crystal  theory  remark  estimated Tauc gap [eV]
amorphous Si65Zr30Ca5 oxynitride with 25% N  ML-r2SCAN with HSE06's shift  a learned potential made the glass; this method failed a lab check  4.20
Hf$_{0.66}$Si$_{0.27}$Mg$_{0.07}$O$_{1.93}$ glass  ML-r2SCAN with HSE06's shift  a learned potential made the glass; this method failed a lab check  5.76
Sn$_{0.93}$Bi$_{0.07}$O$_{1.965}$ glass  ML-r2SCAN with HSE06's shift  a learned potential made the glass; this method failed a lab check  2.30
amorphous Ta67Ni33 oxide  ML-r2SCAN with HSE06's shift  a learned potential made the glass; this method failed a lab check  4.57
amorphous Pb51Si49 oxide  ML-r2SCAN with HSE06's shift  a learned potential made the glass; this method failed a lab check  3.86
As$_{6}$Ge$_{32}$Te$_{62}$ glass  ML-r2SCAN with HSE06's shift  a learned potential made the glass; this method failed a lab check  0.50
As$_{50}$S$_{32}$Te$_{18}$ glass  ML-r2SCAN with HSE06's shift  a learned potential made the glass; this method failed a lab check  1.14
Ge$_{20}$In$_{10}$Sb$_{25}$Te$_{45}$ glass  ML-r2SCAN with HSE06's shift  a learned potential made the glass; this method failed a lab check  0.40
amorphous Ge82Al18 oxynitride with 46% N  ML-r2SCAN with HSE06's shift  a learned potential made the glass; this method failed a lab check  3.50
amorphous Ge60S33La7 oxide  ML-r2SCAN with HSE06's shift  a learned potential made the glass; this method failed a lab check  5.16
Si$_{0.62}$B$_{0.23}$Al$_{0.15}$O$_{x}$N$_{y}$ glass (N/(N+O) = 0.08)  ML-r2SCAN with HSE06's shift  a learned potential made the glass; this method failed a lab check  6.59
Si$_{0.65}$Nb$_{0.25}$Ti$_{0.1}$O$_{2.125}$ glass  ML-r2SCAN with HSE06's shift  a learned potential made the glass; this method failed a lab check  4.74
amorphous Sn35Pb14Se51  ML-r2SCAN with HSE06's shift  a learned potential made the glass; this method failed a lab check  0.90
Si$_{0.8}$Zr$_{0.11}$Nb$_{0.09}$O$_{2.045}$ glass  ML-r2SCAN with HSE06's shift  a learned potential made the glass; this method failed a lab check  5.18
Hf$_{0.43}$Nb$_{0.34}$Zr$_{0.23}$O$_{x}$N$_{y}$ glass (N/(N+O) = 0.39)  ML-r2SCAN with HSE06's shift  a learned potential made the glass; this method failed a lab check  3.08
Si$_{0.73}$Zr$_{0.15}$La$_{0.12}$O$_{1.94}$ glass  ML-r2SCAN with HSE06's shift  a learned potential made the glass; this method failed a lab check  6.05
As$_{37}$Se$_{6}$Te$_{57}$ glass  ML-r2SCAN with HSE06's shift  a learned potential made the glass; this method failed a lab check  0.70
Ge$_{45}$Sb$_{21}$Se$_{34}$ glass  ML-r2SCAN with HSE06's shift  a learned potential made the glass; this method failed a lab check  0.46
Ge$_{25}$Sb$_{39}$Se$_{14}$Te$_{22}$ glass  ML-r2SCAN with HSE06's shift  a learned potential made the glass; this method failed a lab check  0.37
Ge$_{19}$Se$_{10}$Si$_{13}$Te$_{58}$ glass  ML-r2SCAN with HSE06's shift  a learned potential made the glass; this method failed a lab check  0.76
amorphous N56La28Sr16 oxide  ML-r2SCAN with HSE06's shift  a learned potential made the glass; this method failed a lab check  4.44
Al$_{0.63}$Ti$_{0.15}$Ga$_{0.12}$K$_{0.1}$O$_{1.475}$ glass  ML-r2SCAN with HSE06's shift  a learned potential made the glass; this method failed a lab check  4.53
Ga$_{29}$Ge$_{24}$Se$_{47}$ glass  ML-r2SCAN with HSE06's shift  a learned potential made the glass; this method failed a lab check  1.06
amorphous Si73C27 oxide  ML-r2SCAN with HSE06's shift  a learned potential made the glass; this method failed a lab check  7.62